* BaAsN in C2/m, one barium and one arsenic atom with their lattice sites swapped, charge: 0: ML-DFT-r2SCAN energy to exchange two nearby atoms 4.34 eV
* Sb4Se3 in R-3m, one antimony and one selenium atom with their lattice sites swapped, charge: 0: ML-r²SCAN+rVV10 energy to exchange two nearby atoms 0.23 eV
* orthorhombic Cu3AsS4, one arsenic and one copper atom with their lattice sites swapped, charge: 0: ML-DFT-r2SCAN energy to exchange two nearby atoms 1.96 eV
* LaDyO2Cl2 in P21/m, one chlorine and one lanthanum atom with their lattice sites swapped, charge: 0: ML-DFT-r2SCAN energy to exchange two nearby atoms 7.98 eV
* Sc3HfIr4 in I4/mmm, one iridium and one hafnium atom with their lattice sites swapped, charge: 0: ML-DFT-r2SCAN energy to exchange two nearby atoms 3.15 eV
* AcCdSbO in P4/nmm, one cadmium and one antimony atom with their lattice sites swapped, charge: 0: ML-r²SCAN+U energy to exchange two nearby atoms 2.77 eV
* ScGa7Sb8 in F-43m, one gallium and one scandium atom with their lattice sites swapped, charge: 0: ML-r²SCAN+rVV10 energy to exchange two nearby atoms -0.12 eV
* Mo5B3 in I4/mcm, one molybdenum and one boron atom with their lattice sites swapped, charge: 0: ML-DFT-r2SCAN energy to exchange two nearby atoms 4.52 eV
* Mg5Cu4 in C2/m, Cu and Mg on each other's sites, charge: 0: ML-DFT-r2SCAN energy to exchange two nearby atoms 0.60 eV
* Ti2Ni9In in P4/mmm, one nickel and one titanium atom with their lattice sites swapped, charge: 0: ML-DFT-r2SCAN energy to exchange two nearby atoms 1.04 eV
* LiMnSc4S8 in Cm, Mn and Sc on each other's sites, charge: 0: ML-DFT-r2SCAN energy to exchange two nearby atoms -0.33 eV
* NiBi2O4 in C2/m, Bi and Ni on each other's sites, charge: 0: ML-r²SCAN+rVV10 energy to exchange two nearby atoms 1.86 eV
* Cs7NaPb8 in Pa-3, one sodium and one lead atom with their lattice sites swapped, charge: 0: ML-DFT-r2SCAN energy to exchange two nearby atoms 0.61 eV
* filled skutterudite NdOs4Sb12, one neodymium and one antimony atom with their lattice sites swapped, charge: 0: ML-DFT-r2SCAN energy to exchange two nearby atoms 2.83 eV
* Cd3ZnS4 in P-43m, one cadmium and one zinc atom with their lattice sites swapped, charge: 0: ML-r²SCAN+rVV10 energy to exchange two nearby atoms -0.07 eV
* AgCdAlTeSe2 in C2221, Ag and Te on each other's sites, charge: 0: ML-r²SCAN+rVV10 energy to exchange two nearby atoms 2.63 eV